Neural-network predictions for possibly hypothetical materials (not simulated directly).

| Crystal | Symmetry | System | Theory | Remark | Result |
|---|---|---|---|---|---|
| Al (111) deposited on Ta2Si (112) (CuAl2 type) | - | - | ML-r2SCAN+rVV10 | this method failed a lab check | W_sep 3.17 J m⁻² |
| U2Zr7C5As4 | Immm | - | ML-r2SCAN | - | modulus of elasticity in shear 98 GPa |
| Nb6Si2Ni2SbTe3 | Pbca, no. 61 | - | ML-r2SCAN | - | estimated band gap Eg 0.00 eV |
| Ba(110) on Sr-ended SrVO3(001) (cubic perovskite structure) | - | - | ML-r2SCAN+rVV10 | this method failed a lab check | W_sep 1.08 J m⁻² |
| glassy La0.66Si0.23Hf0.11O0.998N0.448 | - | - | ML-r2SCAN+rVV10 | a learned potential made the glass | formation energy E_f -2.93 eV atom⁻¹ |
| β-(In0.25Ga0.75)2O3/β-AlIn0.25Ga0.75O3 (substrate: β-Ga2O3(001)) | - | - | an ML model of a dielectric-dependent hybrid + SOC | this method failed a lab check | CBO (second layer relative to the first layer) 0.87 eV |
| ZnGeO2 | Pna21, no. 33 | (100) surface | ML-r2SCAN+rVV10 | - | ionization potential (IP) 5.66 eV |
| HgZnGaSe2S | C222, no. 21 | (101) surface | ML-r2SCAN | - | ionization potential (IP) 5.87 eV |
| glassy 80.2Y2O3-19.8MgO (mol%) | - | - | ML-r2SCAN with HSE06's shift | a learned potential made the glass; this method failed a lab check | estimated optical gap E_opt from Tauc extrapolation 5.15 eV |
| melt-quenched amorphous La63Mn37 | - | - | ML-r2SCAN | a learned potential made the glass; the modulus is about 15% above a fully relaxed glass's | Young's modulus 31.3 GPa |
| CsK2F3 | P-3m1, no. 164 | - | ML-r2SCAN | - | hole effective mass 6.7 m_0 |
| K2FeAg5F10 | R3m, no. 160 | - | ML-r2SCAN | - | hole effective mass 4.2 m_0 |